Surrogate-model predictions for materials that may not exist:

Tm3ScTe6 (Ia-3) by ML-r²SCAN → r2SCAN electronic dielectric constant 8.7
germanium titanium tellurium hafnium oxide glass (Ti/(Ge+Ti+Te+Hf) = 0.28, Te/(Ge+Ti+Te+Hf) = 0.08, Hf/(Ge+Ti+Te+Hf) = 0.07) by ML-r²SCAN+rVV10 (remark: a learned potential made the glass) → E$_{form}$ -2.24 eV per atom